Approximate values from a learned model for real and hypothetical materials (not simulated directly).

According to ML-r2SCAN meta-GGA, TiRh2CuAg [P21/m] has a predicted bandgap energy of 0.00 eV.

According to ML-r2SCAN+U, Mo2PRhO10 [P-1] has a mh* of 3.7 m0.

According to ML-r2SCAN+rVV10 with HSE06 band edges, Cu(111) on GaPO4(01−12) (berlinite structure) has a barrier height ΦBn of 2.51 eV.

According to ML-r2SCAN meta-GGA, the IrMo/amorphous alumina interface, interfacial oxygen 7 nm⁻² (remark: a learned potential made the glass; this method failed a lab check) has a gate electrode EWF of 5.69 eV.

According to ML-r2SCAN+rVV10, germanium disulfide (001) with a calcium(111) overlayer (remark: this method failed a lab check) has a separation work of 3.14 J/m2.

According to ML-r2SCAN meta-GGA, BaZn2Ga [Amm2] has a predicted bandgap energy of 0.00 eV.

According to ML-r2SCAN+rVV10, Bi2BTe2BrCl4 [C2/c] has an electron effective mass of 0.35 m0.

At the ML-HSE06 hybrid DFT level, Ca2MgSc3Pd3O12 [P-1] shows a predicted bandgap energy of 1.23 eV.

According to ML-r2SCAN meta-GGA, a (10-10)-oriented La2Si3O9 surface [P-3c1] has a specific surface energy of 0.98 J/m2.

According to ML-r2SCAN with HSE06 band edges, YCu2 on Ga2AsSb(001) (remark: this method failed a lab check) has a barrier height ΦBn of -0.17 eV.

According to ML-r2SCAN+rVV10 with HSE06 band edges, interstitial As in ZnAs2O4 [P21/c] (in the growth that favours it most) (remark: further charges may be stable) has a formation energy with the Fermi level at midgap of 3.56 eV.

At the ML-r2SCAN+rVV10 level, two-layer LiAsH2O2 (remark: this method failed a lab check) shows an interfacial work of separation of 0.193 J/m2.

At the ML-HSE06 hybrid DFT level, amorphous Si16As18Se66 (remark: a learned potential made the glass) shows a predicted electronic gap not counting tail states of 2.56 eV.

According to ML-r2SCAN meta-GGA, the a-SiO2/a-HfO2 heterostructure with a ternary oxide interlayer of 75 cation% Zr and 25 cation% Sc (remark: a learned potential made the glass; this method failed a lab check; the HfO2 is largely crystalline) has a threshold voltage shift ΔVth of -0.087 V.

At the ML-r2SCAN+rVV10 with HSE06 band edges level, titanium(0001)/t-ZrO2(100) (remark: this method failed a lab check) shows a barrier height ΦBn of 0.70 eV.

According to ML-r2SCAN+rVV10, AuAlPt2Te6 [R3] (remark: without LO-TO splitting) has a highest-frequency Γ mode without LO–TO splitting of 232 cm-1.

According to ML-HSE06+SOC, In0.0625Ga0.9375As/Al0.9375Ga0.0625As0.625P0.375 on GaAs(110) (remark: this method failed a lab check) has a valence band offset Ev(In0.0625Ga0.9375As) − Ev(Al0.9375Ga0.0625As0.625P0.375) of 0.70 eV.

According to ML-r2SCAN meta-GGA, the crystalline TiZrC2/amorphous hafnium oxide interface, interfacial oxygen 2 nm⁻² (remark: a learned potential made the glass) has an unrelaxed W_sep of 3.87 J/m2.

At the ML-r2SCAN+rVV10 level, a (100)-oriented Sr4Si2SnO10 surface [Cmce] shows a specific surface energy of 1.23 J/m2.

At the ML-r2SCAN meta-GGA level, the dilute limit of Hf doping in Re [P63/mmc] shows a solution energy E_sol (elemental solute reference) of 0.28 eV.

At the ML-r2SCAN meta-GGA level, Na2CaLuSrGaN4 [P21/m] shows a shear modulus of 51 GPa.

At the ML-r2SCAN+rVV10 level, 1L-antimonene supported on lead(100) shows an unrelaxed work of adhesion of 0.38 J/m2.

At the ML-GGA-PBEsol level, LaZr14V14Ge22 [P2] shows a bulk modulus K of 153 GPa.

According to ML-r2SCAN meta-GGA, Na24OS7F8 [R3] has an E_form of -1.92 eV/atom.

According to ML-r2SCAN meta-GGA, Li4Mn2CoRhS12 [P-6m2] has a mh* of 1.86 m0.

According to ML-r2SCAN meta-GGA, InAlF6 [R-3] has a high-frequency dielectric constant of 2.10.

According to ML-r2SCAN+D3, a-GaSbTeSe (atomic ratio Ga:Sb:Te:Se = 10:4:58:28) (remark: a learned potential made the glass) has a predicted electronic gap not counting tail states of 0.97 eV.

At the ML-r2SCAN meta-GGA level, CaGd2Se4 [Pnma] (remark: without LO-TO splitting) shows a highest-frequency Γ mode without LO–TO splitting of 225 cm-1.

At the ML-r2SCAN+rVV10 level, the (011) surface of Ba2GeTe2S2 [P21/m] shows a specific surface energy of 0.39 J/m2.

According to ML-r2SCAN meta-GGA, SrNi4Bi2 [P42/mnm] has a shear modulus of 33.6 GPa.

At the ML-r2SCAN+rVV10 level, CsAuThTe3 [P3m1] shows a mh* of 0.58 m0.

According to ML-r2SCAN+rVV10, a (01-12)-oriented Y4Al3Sb2Se3 surface [R3m] has a specific surface energy of 0.84 J/m2.